However they are worded, all statements below give machine-learned estimates of the named method's results, not calculations or measurements. Some random noise has been added.

For a La–Li defect pair (La_Zn–Li_Zn) in indium gallium zinc oxide (InGaZnO4) (P2/m, #10, ordered mixed crystal), we find the estimated HSE06 binding energy for neutral defects (positive means attraction) to be about 3.0 eV.
System: the Co–La complex (Co_{W}–La_{W}) in 2H-tungsten(IV) selenide; functional: estimated HSE06; association energy for neutral defects (positive if bound): 0.91 eV.
System: the manganese-silver pair (Mn_Zn–Agᵢ) in zinc selenide (ZnSe); functional: estimated HSE06; pairing energy for neutral pair from neutral constituents (positive means attraction): 0.79 eV.
For the (H$_{i}$–S$_{Se}$) defect complex in 2H-WSe$_{2}$, the estimated HSE06 pairing energy (neutral pair from neutral constituents, positive means attraction) is 0.3 eV.
